# Estimates from a network trained on simulations for known or invented materials

1. cubic Ba2SmNbO6 [Fm-3m, No. 225], substitutional I impurity at the O site: ML-hybrid DFT (HSE06) (remark: further charges may be stable; 4f levels left out) (+/0) defect level above the top of the valence band 4.03 eV
2. orthorhombic In2SnO5 [Cmcm, No. 63], substitutional F impurity at the O site: ML-hybrid DFT (HSE06) (remark: further charges may be stable) (+/0) defect level above the top of the valence band 2.90 eV
3. monoclinic KGa5Te8 [P2, No. 3], missing Ga atom: ML-hybrid DFT (HSE06) (remark: further charges may be stable) (+/0) defect level above the top of the valence band 0.22 eV
4. cubic Rb2PtCl6 [Fm-3m, No. 225], H at an interstitial site: ML-r²SCAN+rVV10 with HSE06 band edges (remark: further charges may be stable) (+/0) defect level above the top of the valence band 1.69 eV
5. monoclinic Bi6ZnO7(PO4)2 [C2, No. 5], substitutional N impurity at the O site: ML-hybrid DFT (HSE06) (remark: further charges may be stable) (+/0) defect level above the top of the valence band 0.38 eV
6. rhombohedral SrLaAsSe [R3m, No. 160], substitutional Te impurity at the As site: ML-r²SCAN+rVV10 with HSE06 band edges (remark: further charges may be stable) (+/0) defect level above the top of the valence band 1.32 eV
7. monoclinic NaErO2 [C2/c, No. 15], missing O atom: ML-hybrid DFT (HSE06) (remark: further charges may be stable; 4f levels left out) (+/0) defect level above the top of the valence band 4.19 eV
8. YPSe3S [P-1], Br on Se's site: ML-r²SCAN+rVV10 with HSE06 band edges (remark: further charges may be stable) (+/0) defect level above the top of the valence band 1.23 eV
9. tetragonal ZnAs2 [P43212, No. 96], substitutional Ni impurity at the As site: ML-hybrid DFT (HSE06) (remark: further charges may be stable) (+/0) defect level above the top of the valence band 0.16 eV
10. trigonal Ba7GeTa32O88 [P312, No. 149], Ba-on-Ge antisite defect: ML-r²SCAN with HSE06 band edges (remark: further charges may be stable) (+/0) defect level above the top of the valence band 0.81 eV
11. orthorhombic ScAlO3 [Pnma, No. 62], missing O atom: ML-r²SCAN with HSE06 band edges (remark: further charges may be stable) (+/0) defect level above the top of the valence band 3.90 eV
12. stannite Ag2CdSnS4, substitutional Sb impurity at the Sn site: ML-hybrid DFT (HSE06) (remark: further charges may be stable) (+/0) defect level above the top of the valence band 1.02 eV
13. Zn2SnO4 [Cmmm], interstitial H: ML-r²SCAN with HSE06 band edges (remark: further charges may be stable) (+/0) defect level above the top of the valence band 2.45 eV
14. Mg2SiSe4 [Pnma], Sn on Mg's site: ML-r²SCAN with HSE06 band edges (remark: further charges may be stable) (+/0) defect level above the top of the valence band 1.14 eV
15. tetragonal RbGdMo2O8 [P4/mbm, No. 127], H at an interstitial site: ML-r²SCAN with HSE06 band edges (remark: further charges may be stable) (+/0) defect level above the top of the valence band 3.75 eV
16. monoclinic Ca2BiF [P21/c, No. 14], H at an interstitial site: ML-r²SCAN+rVV10 with HSE06 band edges (remark: further charges may be stable) (+/0) defect level above the top of the valence band 0.39 eV
17. zircon-type ErPO4, substitutional Br impurity at the O site: ML-r²SCAN with HSE06 band edges (remark: further charges may be stable; 4f levels left out) (+/0) defect level above the top of the valence band 4.75 eV
18. monoclinic CdZn2S3 [Cc, No. 9], substitutional Al impurity at the Zn site: ML-r²SCAN with HSE06 band edges (remark: further charges may be stable) (+/0) defect level above the top of the valence band 2.79 eV
19. monoclinic ZnMo2O7 [P21, No. 4], H at an interstitial site: ML-hybrid DFT (HSE06) (remark: further charges may be stable) (+/0) defect level above the top of the valence band 3.48 eV
20. monoclinic Sr5Ge2N6 [C2/c, No. 15], substitutional La impurity at the Sr site: ML-r²SCAN with HSE06 band edges (remark: further charges may be stable) (+/0) defect level above the top of the valence band 2.53 eV
21. MgSe [Fm-3m], F on Se's site: ML-hybrid DFT (HSE06) (remark: further charges may be stable) (+/0) defect level above the top of the valence band 2.63 eV
22. orthorhombic CaGa4S7 [Pmn21, No. 31], S-on-Ga antisite defect: ML-DD-RSH-CAM (remark: further charges may be stable) (+/0) defect level above the top of the valence band 1.56 eV
23. monoclinic SnPO3F [P21/c, No. 14], substitutional Sb impurity at the Sn site: ML-hybrid DFT (HSE06) (remark: further charges may be stable) (+/0) defect level above the top of the valence band 3.02 eV
24. Ba2YAg5S6 [C2/m], Sr on Ag's site: ML-r²SCAN with HSE06 band edges (remark: further charges may be stable) (+/0) defect level above the top of the valence band 2.16 eV
25. orthorhombic Cu3NbSe2S2 [Cmm2, No. 35], substitutional Tb impurity at the Cu site: ML-r²SCAN with HSE06 band edges (remark: further charges may be stable; 4f levels left out) (+/0) defect level above the top of the valence band 1.67 eV
26. Mg3Te2Se [Cc], Br on Te's site: ML-hybrid DFT (HSE06) (remark: further charges may be stable) (+/0) defect level above the top of the valence band 3.17 eV
27. tetragonal TbSF [P4/nmm, No. 129], substitutional Cl impurity at the S site: ML-r²SCAN with HSE06 band edges (remark: further charges may be stable; 4f levels left out) (+/0) defect level above the top of the valence band 2.14 eV
28. orthorhombic RbBF4 [Pnma, No. 62], substitutional Ba impurity at the Rb site: ML-r²SCAN with HSE06 band edges (remark: further charges may be stable) (+/0) defect level above the top of the valence band 8.49 eV
29. monoclinic ErCrO4F [P21/c, No. 14], F-on-O antisite defect: ML-hybrid DFT (HSE06) (remark: further charges may be stable; 4f levels left out) (+/0) defect level above the top of the valence band 2.22 eV
30. orthorhombic Ba3Ge4P6 [P212121, No. 19], P-on-Ge antisite defect: ML-r²SCAN+rVV10 with HSE06 band edges (remark: further charges may be stable) (+/0) defect level above the top of the valence band 1.26 eV
31. rhombohedral MgGeO3 [R-3, No. 148], substitutional Li impurity at the Mg site: ML-hybrid DFT (HSE06) (remark: further charges may be stable) (+/0) defect level above the top of the valence band 0.55 eV
32. tetragonal CaCu2O4 [I41/a, No. 88], substitutional Mg impurity at the Cu site: ML-hybrid DFT (HSE06) (remark: further charges may be stable) (+/0) defect level above the top of the valence band 0.57 eV